formula; symmetry; theory; estimated energy band gap [eV]
As14 P1 Ra6 Sb7 Zn9; P2_1/c; ML-HSE; 0.7
F6 H3 Tl1; P2_1/c; ML-DD-RSH-CAM with spin-orbit coupling; 8.9